Surrogate-model predictions

ML-predicted r2SCAN+rVV10 run on rhombohedral LaCuO3(01-12)/tetragonal zirconium dihydride (101) finished: work of separation (WoS) = 6.18 J m-2
ML-predicted r2SCAN+rVV10 run on cubic LaRh2(100)/kesterite CZTS(100) (remark: this method failed a lab check: work of separation) finished: work of separation (WoS) = 2.85 J m-2
ML-predicted r2SCAN+rVV10 run on orthorhombic zirconium digermanide (001)/hexagonal zirconium(10-11) finished: work of separation (WoS) = 3.69 J m-2
ML-predicted r2SCAN+rVV10 run on β-CdUO4(010)/wurtz-stannite AgCd2GaS4(100) finished: work of separation (WoS) = 0.72 J m-2
ML-predicted r2SCAN+rVV10 run on F-43m ZnTe(110) on R-3m CuInO2(01-12) finished: work of separation (WoS) = 0.83 J m-2
ML-predicted r2SCAN+rVV10 run on cubic YPt3(100)/cubic vanadium nitride (100) finished: work of separation (WoS) = 2.58 J m-2
ML-predicted r2SCAN+rVV10 run on fcc palladium(111)/cubic trivanadium silicide (100) finished: work of separation (WoS) = 4.93 J m-2
ML-predicted r2SCAN+rVV10 run on magnesium(0001) bonded to divanadium carbide (111) (remark: this method has passed no lab check, and failed one on pairs that react) finished: interfacial cleavage energy = 2.38 J m-2
ML-predicted r2SCAN+rVV10 run on tetragonal platinum(II) sulfide (101)/tetragonal KInTe2(110) finished: work of separation (WoS) = 0.97 J m-2
ML-predicted r2SCAN+rVV10 run on potassium(110) bonded to Ca-terminated calcium titanate (010) (remark: this method failed a lab check: a work of adhesion's change between two substrates) finished: interfacial cleavage energy = 0.27 J m-2
ML-predicted r2SCAN+rVV10 run on perovskite gadolinium orthogallate (100)/rhombohedral lanthanum aluminate (10-14) finished: work of separation (WoS) = 3.29 J m-2
ML-predicted r2SCAN+rVV10 run on nickel(001) bonded to tantalum disilicide (10−11) (remark: this method has passed no lab check, and failed one on pairs that react) finished: interfacial cleavage energy = 4.68 J m-2